Keep in mind that the ML-estimated melting point of SeGe2 is 846 kelvin.

Keep in mind that the ML-estimated melting point of K4CdTe2Br14 is 787 kelvin.

Keep in mind that the ML-estimated melting point of Sc57Ir13 is 1626 kelvin.

Keep in mind that the ML-estimated melting point of In0.973Te0.97Se0.03 is 927 kelvin.